Properties predicted by machine learning:

[ML-r²SCAN+U shifted to the HSE06 gap] rhombohedral CaFe2C4O12 [R-3, No. 148]: predicted energy difference ΔE (absorption onset minus band gap) = 0.050 eV
[ML-r²SCAN+rVV10 shifted to the HSE06 gap] TlBi4PH2Br10F14 [P-1]: predicted energy difference ΔE (absorption onset minus band gap) = 0.178 eV
[ML-r²SCAN+U shifted to the HSE06 gap] monoclinic Mo2Sn3Mn3O16 [Cm, No. 8]: predicted energy difference ΔE (absorption onset minus band gap) = 0.163 eV
[ML-r²SCAN shifted to the HSE06 gap] monoclinic Mn2OsC6N6 [C2, No. 5]: predicted energy difference ΔE (absorption onset minus band gap) = 0.222 eV
[ML-r²SCAN shifted to the HSE06 gap] monoclinic In5Lu11O24 [C2, No. 5]: predicted energy difference ΔE (absorption onset minus band gap) = 0.090 eV
[ML-r²SCAN+U shifted to the HSE06 gap] monoclinic CeInAs2O8 [C2/m, No. 12]: predicted energy difference ΔE (absorption onset minus band gap) = 1.579 eV
[ML-r²SCAN+rVV10 shifted to the HSE06 gap] KIrH2Cl8 [P-1]: predicted energy difference ΔE (absorption onset minus band gap) = 0.035 eV
[ML-r²SCAN shifted to the HSE06 gap] rhombohedral AlDyO3 [R-3m, No. 166] (remark: 4f levels left out): predicted energy difference ΔE (absorption onset minus band gap) = 0.510 eV
[ML-r²SCAN shifted to the HSE06 gap] orthorhombic CaRbNaCl4 [Imma, No. 74]: predicted energy difference ΔE (absorption onset minus band gap) = 0.094 eV
[ML-r²SCAN+rVV10 shifted to the HSE06 gap] monoclinic C7H6BeNO3 [P21/c, No. 14]: predicted energy difference ΔE (absorption onset minus band gap) = 0.048 eV
[ML-r²SCAN+U shifted to the HSE06 gap] VWO4 [Cmmm]: predicted energy difference ΔE (absorption onset minus band gap) = 0.518 eV
[ML-r²SCAN shifted to the HSE06 gap+SOC] cubic GaF3 [Fd-3m, No. 227]: predicted energy difference ΔE (absorption onset minus band gap) = 0.517 eV
[ML-r²SCAN+rVV10 shifted to the HSE06 gap] orthorhombic InLiI4 [Pca21, No. 29]: predicted energy difference ΔE (absorption onset minus band gap) = 0.067 eV
[ML-r²SCAN shifted to the HSE06 gap] monoclinic Mo2GaAgO8 [C2/c, No. 15]: predicted energy difference ΔE (absorption onset minus band gap) = 0.094 eV
[ML-r²SCAN shifted to the HSE06 gap] Sr2ZnMgF8 [P-1]: predicted energy difference ΔE (absorption onset minus band gap) = 0.589 eV
[ML-r²SCAN shifted to the HSE06 gap] monoclinic FrMnSe2O8 [C2/m, No. 12]: predicted energy difference ΔE (absorption onset minus band gap) = 0.259 eV
[ML-r²SCAN+rVV10 shifted to the HSE06 gap] trigonal SClF [P-3, No. 147]: predicted energy difference ΔE (absorption onset minus band gap) = 0.143 eV
[ML-r²SCAN+rVV10 shifted to the HSE06 gap] AgGaP2Se6 [P-31c]: predicted energy difference ΔE (absorption onset minus band gap) = 0.554 eV
[ML-r²SCAN+U shifted to the HSE06 gap] triclinic Pb2Rh3SbP6O24 [P1, No. 1]: predicted energy difference ΔE (absorption onset minus band gap) = 0.135 eV
[ML-r²SCAN+rVV10 shifted to the HSE06 gap] monoclinic SnCdLi2S4 [P21, No. 4]: predicted energy difference ΔE (absorption onset minus band gap) = 0.057 eV
[ML-r²SCAN+rVV10 shifted to the HSE06 gap] monoclinic Pa7Cs10Te3As15 [P21/c, No. 14]: predicted energy difference ΔE (absorption onset minus band gap) = 0.113 eV
[ML-r²SCAN+U+rVV10 shifted to the HSE06 gap] triclinic VNaK2Cl6 [P-1, No. 2]: predicted energy difference ΔE (absorption onset minus band gap) = 0.297 eV
[ML-r²SCAN+U shifted to the HSE06 gap] orthorhombic Bi5Nb2Ta3Sr10O30 [Pmn21, No. 31]: predicted energy difference ΔE (absorption onset minus band gap) = 0.549 eV
[ML-r²SCAN+rVV10 shifted to the HSE06 gap] orthorhombic Ag5Cs10As3P2 [Cmc21, No. 36]: predicted energy difference ΔE (absorption onset minus band gap) = 0.241 eV
[ML-r²SCAN+rVV10 shifted to the HSE06 gap] Cs2Cd3S4 [Ibam]: predicted energy difference ΔE (absorption onset minus band gap) = 0.066 eV
[ML-r²SCAN+rVV10 shifted to the HSE06 gap] triclinic H31C27S3Br3O2 [P1, No. 1]: predicted energy difference ΔE (absorption onset minus band gap) = 0.055 eV
[ML-r²SCAN+rVV10 shifted to the HSE06 gap] orthorhombic Rb3Po2AsS2 [Cmcm, No. 63]: predicted energy difference ΔE (absorption onset minus band gap) = 0.293 eV
[ML-r²SCAN shifted to the HSE06 gap] LiCa7Mg7AlO16 [P21]: predicted energy difference ΔE (absorption onset minus band gap) = 0.112 eV
[ML-r²SCAN shifted to the HSE06 gap] monoclinic LiC2O2 [C2/m, No. 12]: predicted energy difference ΔE (absorption onset minus band gap) = 0.207 eV
[ML-r²SCAN+rVV10 shifted to the HSE06 gap] PuH2I [R-3m]: predicted energy difference ΔE (absorption onset minus band gap) = 0.090 eV
[ML-r²SCAN+U shifted to the HSE06 gap] rhombohedral MoMnSr2O6 [R-3m, No. 166]: predicted energy difference ΔE (absorption onset minus band gap) = 0.174 eV
[ML-r²SCAN+rVV10 shifted to the HSE06 gap] rhombohedral C10H12I2N2 [R-3, No. 148]: predicted energy difference ΔE (absorption onset minus band gap) = 0.069 eV